# Predictions of a model fitted to DFT for real and hypothetical materials (not calculations)

formula & space group & system & theory & E_surf [J m-2] \\
\hline
La2SiSb4 & #115 & (001) slab & ML-r2SCAN+rVV10 & 0.80 \\